# Output of a DFT surrogate for materials that may not exist (not calculations)

Formula; Space group; System; Theory; Remark; Result
SrBi2O4; C2/m; Sn on Bi's site; an ML model of the study of a defect (r²SCAN+rVV10, against HSE06's band edges, with one trapped carrier's self-interaction removed); further charges may be stable; defect's formation energy in mid-gap, under the growth that favours it 1.46 eV
double perovskite La2MgPtO6; -; H_i, in the growth that favours it most; ML-r²SCAN with HSE06 band edges; further charges may be stable; formation energy with Fermi level in mid gap 1.71 eV
Ca2Al2O5; Ima2; F on O's site, in the growth that favours it most; ML-r²SCAN with HSE06 band edges; further charges may be stable; formation energy with Fermi level in mid gap -0.09 eV
CdAl2Te4; I-4, #82; Zn_Al, in the growth that favours it most; ML-r²SCAN+rVV10 with HSE06 band edges; further charges may be stable; formation energy with Fermi level in mid gap 0.06 eV
BaMg2Bi2; P-3m1, #164; Nd_Ba, in the growth that favours it most; ML-r²SCAN+rVV10 with HSE06 band edges; further charges may be stable; formation energy with Fermi level in mid gap 0.02 eV
CaDyScSe4; Pnma, #62; O_Se, in the growth that favours it most; ML-r²SCAN with HSE06 band edges; further charges may be stable; formation energy with Fermi level in mid gap 1.16 eV
Ag(NO3)2; C2/c; interstitial H, in the growth that favours it most; ML-r²SCAN with HSE06 band edges; further charges may be stable; formation energy with Fermi level in mid gap 0.36 eV
Li3Ce2YSe6; C2/m; Ce on Y's site, in the growth that favours it most; ML-r²SCAN with HSE06 band edges; further charges may be stable; formation energy with Fermi level in mid gap 0.17 eV
Si2ON2 (disilicon dinitride oxide); Cmc21, #36; C_N; an ML model of the study of a defect (r²SCAN, against HSE06's band edges); further charges may be stable; defect's formation energy in mid-gap, under the growth that favours it 1.46 eV
Zn4CdS5; I-4m2, #119; S_Cd, in the growth that favours it most; ML-r²SCAN with HSE06 band edges; further charges may be stable; formation energy with Fermi level in mid gap 1.99 eV
BaPtTeO6; P312, #149; Cl_O, in the growth that favours it most; ML-r²SCAN with HSE06 band edges; further charges may be stable; formation energy with Fermi level in mid gap 2.43 eV
Ga2O3 (gallium(III) oxide); C2/m, #12; N_i; an ML model of the study of a defect (r²SCAN, against HSE06's band edges); further charges may be stable; defect's formation energy in mid-gap, under the growth that favours it 5.42 eV
CaSc2TiO6; R3, #146; La_Ca, in the growth that favours it most; ML-r²SCAN with HSE06 band edges; further charges may be stable; formation energy with Fermi level in mid gap -0.76 eV
Sr4SiN4; P21/c; interstitial N, in the growth that favours it most; ML-r²SCAN with HSE06 band edges; further charges may be stable; formation energy with Fermi level in mid gap 1.50 eV
LaGe3N5; P21/c, #14; Ca_La; an ML model of the study of a defect (r²SCAN, against HSE06's band edges); further charges may be stable; defect's formation energy in mid-gap, under the growth that favours it 0.99 eV
BaSiF6; R-3m; P on Si's site, in the growth that favours it most; ML-r²SCAN with HSE06 band edges; further charges may be stable; formation energy with Fermi level in mid gap 0.45 eV